Machine-learning estimates, not calculations

compound  space group  system  theory  remark  result
GaP  F-43m  interstitial Ni atom [+2], zinc-blende  ML-estimated HSE06  -  migration barrier 0.9 eV
zircon, ZrSiO4  -  complex of I replacing an O atom and S replacing an O atom  ML-predicted HSE06  shallow levels aren't counted  thermodynamic +1/-1 level above the valence band 5.41 eV
rock-salt MgO  -  B substituting for Mg paired with a Be atom occupying a Mg site  ML-estimated HSE06  shallow levels aren't counted  E(+1/0) − E_VBM 5.18 eV
bixbyite Y2O3  -  N on O's site next to interstitial K  ML-HSE06  -  defect-pair binding energy for N_O(+4) + K_i(+1) → N_O–K_i(+5) -0.8 eV